Estimates for ideal, clean interfaces

ML-r2SCAN+rVV10 predicts that Pnma Co2Si(001) on Pnma TiSi(110) has a work of separation W$_{sep}$ of 4.31 J m-2. ML-r2SCAN+rVV10 predicts that Pm$\bar{3}$m TmAu(110) covered by P6/mmm ThNi$_2$(10$\bar{1}$0) has a work of separation W$_{sep}$ of 3.25 J m-2. ML-r2SCAN+rVV10 gives Pm$\bar{3}$n Cr$_3$Si(100) covered by Pm$\bar{3}$m LaCd(100) a work of separation W$_{sep}$ of 2.95 J m-2. ML-r2SCAN+rVV10 gives Pd(111) deposited on N-terminated Ti$_3$AlN(111) (antiperovskite type) (remark: this method has passed no lab check, and failed one on pairs that react) a work of separation W$_{sep}$ of 3.72 J m-2. ML-r2SCAN+rVV10 predicts that Im$\bar{3}$m Na(110) covered by Fm$\bar{3}$m ErAs(100) has a work of separation W$_{sep}$ of 0.71 J m-2. ML-r2SCAN+rVV10 gives P6$_3$/mmc Os(0001) covered by Pm$\bar{3}$m ScPt$_3$(111) a work of separation W$_{sep}$ of 5.09 J m-2. ML-r2SCAN+rVV10 predicts that Immm V$_3$B$_4$(110) covered by P6$_3$/mmc TiSe(10$\bar{1}$0) has a work of separation W$_{sep}$ of 2.23 J m-2. ML-r2SCAN+rVV10 gives P4/mmm MnPd(001) covered by P6$_3$/mmc Ti$_3$SiC$_2$(0001) a work of separation W$_{sep}$ of 3.98 J m-2. ML-r2SCAN+rVV10 gives Pnnm CuSe2(001) on Fm-3m ZrN(100) a work of separation W$_{sep}$ of 1.98 J m-2. ML-r2SCAN+rVV10 gives Fd-3m SrPd2(111) on P-62m TaN(11-20) a work of separation W$_{sep}$ of 2.14 J m-2. ML-r2SCAN+rVV10 predicts that C2/m Y$_2$Si$_2$O$_7$(110) covered by I4/mmm Ca$_4$Sb$_2$O(001) has a work of separation W$_{sep}$ of 0.99 J m-2. ML-r2SCAN+rVV10 predicts that C2/c Pd$_5$B$_2$(100) covered by Cmce CoGe$_2$(201) has a work of separation W$_{sep}$ of 2.66 J m-2. ML-r2SCAN+rVV10 predicts that Fm-3m AcH2(111) on Pm-3n Nb3Pt(111) has a work of separation W$_{sep}$ of 2.85 J m-2. ML-r2SCAN+rVV10 gives R$\bar{3}$ MgPSe$_3$(0001) covered by Cmcm InVO$_4$(010) a work of separation W$_{sep}$ of 0.22 J m-2. ML-r2SCAN+rVV10 predicts that Im$\bar{3}$m Cr(110) covered by P6$_3$/mmc Mg(0001) has a work of separation W$_{sep}$ of 2.55 J m-2. ML-r2SCAN+rVV10 predicts that P2/c YTaO$_4$(010) covered by Fdd2 Au$_2$O$_3$(010) has a work of separation W$_{sep}$ of 1.45 J m-2.